# Estimates from a network trained on simulations (not simulated directly)

Calculations on Be4Lu4Ge3Sb (P-421m, no. 113) with ML-r2SCAN, quasi-harmonic to first order yield a mean linear thermal expansion coefficient at 300 K from r2SCAN of 11 ppm/°C.
With ML-r2SCAN, quasi-harmonic to first order, we obtain for gold diantimonide (P1, no. 1) a mean linear thermal expansion coefficient at 300 K from r2SCAN of 12 ppm/°C.
With ML-r2SCAN+rVV10, quasi-harmonic to first order, we obtain for Hf3Ti6Fe2Te18Se3 (C2/c) a mean linear thermal expansion coefficient at 300 K from r2SCAN of 15 ppm/°C.
Calculations on WSc2N4 (Pnma, no. 62) with ML-r2SCAN, quasi-harmonic to first order yield a mean linear thermal expansion coefficient at 300 K from r2SCAN of 6 ppm/°C.
With ML-r2SCAN, quasi-harmonic to first order, we obtain for C14H10ClNO3S (P-1) a mean linear thermal expansion coefficient at 300 K from r2SCAN of 21 ppm/°C.
Calculations on SrTi4O9 (Pmmn) with ML-r2SCAN, quasi-harmonic to first order yield a mean linear thermal expansion coefficient at 300 K from r2SCAN of 8 ppm/°C.
With ML-r2SCAN, quasi-harmonic to first order, we obtain for Cu2GeTe (Fm-3c, no. 226) a mean linear thermal expansion coefficient at 300 K from r2SCAN of 20 ppm/°C.
Calculations on NaCl-type dysprosium phosphide with ML-r2SCAN, quasi-harmonic to first order yield a mean linear thermal expansion coefficient at 300 K from r2SCAN of 9 ppm/°C.
With ML-r2SCAN, we obtain for Pt2P (Fm-3m, no. 225) a direction-averaged coefficient of linear thermal expansion (CLTE) at 300 K of 8 ppm/°C.
With ML-r2SCAN, we obtain for Er2Mn5In6 (R3m) a direction-averaged coefficient of linear thermal expansion (CLTE) at 300 K of 17 ppm/°C.
With ML-r2SCAN, quasi-harmonic to first order, we obtain for Be2Al6O11 (P-1) a mean linear thermal expansion coefficient at 300 K from r2SCAN of 6 ppm/°C.
Calculations on lutetium pyrogermanate (C2/m, no. 12) with ML-r2SCAN, quasi-harmonic to first order yield a mean linear thermal expansion coefficient at 300 K from r2SCAN of 2 ppm/°C.
With ML-r2SCAN, we obtain for Si3As4 (P63/m, no. 176) a direction-averaged coefficient of linear thermal expansion (CLTE) at 300 K of 5 ppm/°C.
Calculations on RhGdO3 (R-3m, no. 166) with ML-r2SCAN yield a direction-averaged coefficient of linear thermal expansion (CLTE) at 300 K of 6 ppm/°C.
With ML-r2SCAN, we obtain for Sn3Cd2Na12Ge (P1, no. 1) a direction-averaged coefficient of linear thermal expansion (CLTE) at 300 K of 33 ppm/°C.
With ML-r2SCAN, we obtain for Rh6SnZnAl11 (R-3m, no. 166) a direction-averaged coefficient of linear thermal expansion (CLTE) at 300 K of 10 ppm/°C.
With ML-r2SCAN, we obtain for Al2Ni20VB6 (Fm-3m, no. 225) a direction-averaged coefficient of linear thermal expansion (CLTE) at 300 K of 10 ppm/°C.
With ML-r2SCAN, we obtain for Ir5La (Amm2, no. 38) a direction-averaged coefficient of linear thermal expansion (CLTE) at 300 K of 8 ppm/°C.
With ML-r2SCAN+rVV10, we obtain for SnMgCu2Te4 (I-42m, no. 121) a direction-averaged coefficient of linear thermal expansion (CLTE) at 300 K of 8 ppm/°C.
With ML-r2SCAN, we obtain for P4N (Ia-3, no. 206) a direction-averaged coefficient of linear thermal expansion (CLTE) at 300 K of 10 ppm/°C.
Calculations on In5Y3O12 (Ia-3d, no. 230) with ML-r2SCAN, quasi-harmonic to first order yield a mean linear thermal expansion coefficient at 300 K from r2SCAN of 9 ppm/°C.
Calculations on Pd3MgTe6 (P-31m, no. 162) with ML-r2SCAN yield a direction-averaged coefficient of linear thermal expansion (CLTE) at 300 K of 15 ppm/°C.
With ML-r2SCAN, we obtain for AlKGe3O8 (Cm, no. 8) a direction-averaged coefficient of linear thermal expansion (CLTE) at 300 K of 6 ppm/°C.
Calculations on CoMgGe2 (Cmcm, no. 63) with ML-r2SCAN, quasi-harmonic to first order yield a mean linear thermal expansion coefficient at 300 K from r2SCAN of 14 ppm/°C.
Calculations on Ga5Co3Zn4 (Amm2, no. 38) with ML-r2SCAN, quasi-harmonic to first order yield a mean linear thermal expansion coefficient at 300 K from r2SCAN of 15 ppm/°C.
With ML-r2SCAN, quasi-harmonic to first order, we obtain for C14H13Cl2NO4 (Cm, no. 8) a mean linear thermal expansion coefficient at 300 K from r2SCAN of 22 ppm/°C.
Calculations on AgGaSe2 (I-42d) with ML-r2SCAN yield a direction-averaged coefficient of linear thermal expansion (CLTE) at 300 K of 7 ppm/°C.
With ML-r2SCAN, quasi-harmonic to first order, we obtain for SrSc3As3 (P21/m) a mean linear thermal expansion coefficient at 300 K from r2SCAN of 11 ppm/°C.
With ML-r2SCAN, quasi-harmonic to first order, we obtain for CuNiBC (P4/nmm) a mean linear thermal expansion coefficient at 300 K from r2SCAN of 9 ppm/°C.
Calculations on InLu3C (Pm-3m, no. 221) with ML-r2SCAN, quasi-harmonic to first order yield a mean linear thermal expansion coefficient at 300 K from r2SCAN of 8 ppm/°C.
Calculations on AlRh2As2 (P-3m1, no. 164) with ML-r2SCAN yield a direction-averaged coefficient of linear thermal expansion (CLTE) at 300 K of 11 ppm/°C.
Calculations on Na5B6 (Cmmm) with ML-r2SCAN, quasi-harmonic to first order yield a mean linear thermal expansion coefficient at 300 K from r2SCAN of 26 ppm/°C.